Estimated by a model fitted to DFT

Compound  Space group  Case  Functional  Remark  Result
Si  -  manganese interstitial neighboring a substitutional carbon dopant  estimated HSE06 hybrid DFT  shallow levels aren't counted  (+/2+) double donor level above the valence band 0.25 eV
2H-MoS2  P6_3/mmc, no. 194  phosphorus dopant on a sulfur site neighboring an arsenic dopant on a sulfur site  estimated HSE06 hybrid DFT  shallow levels aren't counted  acceptor ionization energy (-/0) 0.25 eV
C  Fd-3m  P on C's site next to Sb on C's site  ML-predicted HSE06 hybrid DFT  shallow levels aren't counted  acceptor ionization energy (-/0) 4.9 eV
ZnSe  -  nickel interstitial neighboring a nitrogen interstitial  estimated HSE06 hybrid DFT  shallow levels aren't counted  (0/+) donor level above the valence band 0.99 eV
zircon (ZrSiO4)  -  lithium interstitial neighboring a scandium dopant on a zirconium site  ML-estimated HSE06 hybrid DFT  shallow levels aren't counted  (2-/0) transition level above the valence band 6.19 eV
sinoite (Si2N2O)  -  zinc dopant on a silicon site neighboring a zinc dopant on a silicon site  estimated HSE06 hybrid DFT  -  binding energy of the complex (Zn_{Si}^2- + Zn_{Si}^2- -> (Zn_{Si}-Zn_{Si})^4-, energy released on pairing) -2.21 eV
cubic Sc2O3  -  iron dopant on a scandium site neighboring a carbon dopant on an oxygen site  surrogate HSE06 hybrid DFT  -  binding energy of the complex (C_{O}^2+ + Fe_{Sc}^0 -> (C_{O}-Fe_{Sc})^2+, energy released on pairing) 2.4 eV
GaAs  -  nickel interstitial neighboring a beryllium dopant on a gallium site  ML-HSE06 hybrid DFT  shallow levels aren't counted  (0/+) donor level above the valence band 0.35 eV
CdTe  F-43m  La migration by the vacancy mechanism, zinc-blende, on Cd's site, paired with a vacancy of Cd, charge -1  surrogate r2SCAN meta-GGA  -  migration barrier 1.44 eV
corundum Al2O3  -  interstitial palladium diffusion, net charge +4  ML-predicted HSE06 hybrid DFT  -  migration barrier 4.26 eV
polar orthorhombic HfO2  Pca2_1, no. 29  sulfur dopant on an oxygen site neighboring a magnesium dopant on a hafnium site  surrogate HSE06 hybrid DFT  shallow levels aren't counted  (2+/4+) transition level below the conduction band 4.48 eV
c-In2O3  -  vanadium interstitial neighboring a fluorine dopant on an oxygen site  estimated HSE06 hybrid DFT  shallow levels aren't counted  (3+/4+) transition level above the valence band 1.64 eV
4H-SiC  P6_3mc, no. 186  bismuth dopant on a silicon site neighboring an aluminum dopant on a silicon site  ML-HSE06 hybrid DFT  shallow levels aren't counted  (2-/0) transition level above the valence band 2.81 eV
C-type Y2O3  -  hafnium dopant on an yttrium site neighboring an arsenic dopant on an yttrium site  ML-HSE06 hybrid DFT  -  binding energy of the complex (As_{Y}^2- + Hf_{Y}^0 -> (As_{Y}-Hf_{Y})^2-, energy released on pairing) 0.97 eV
h-BN  P6_3/mmc, no. 194  sodium dopant on a boron site neighboring a carbon dopant on a boron site  ML-estimated HSE06 hybrid DFT  -  binding energy of the complex (C_{B}^+ + Na_{B}^2- -> (C_{B}-Na_{B})^-, energy released on pairing) 2.85 eV
monoclinic HfZrO4  Pc, no. 7  carbon interstitial neighboring a tungsten dopant on a hafnium site, alloy in an ordered configuration  ML-predicted HSE06 hybrid DFT  shallow levels aren't counted  (6-/5-) transition level above the valence band 5.46 eV